Machine-learning estimates, not calculations

ML-r²SCAN+rVV10 predicts that Nb3Au(110)/BiAlO3(11-20) (remark: this method failed a lab check: work of separation) has a work per unit area to separate the interface into two free surfaces of 4.17 J m⁻².